{"compound": "Os3B4", "space_group": "P63/mmc", "method": "ML-DFT (r2SCAN)", "plasma frequency ωp [eV]": 4.70}
{"compound": "Ag2 Ca1 Sn1", "space_group": "R-3m, rhombohedral", "method": "ML-DFT (r2SCAN)", "plasma frequency ωp [eV]": 4.56}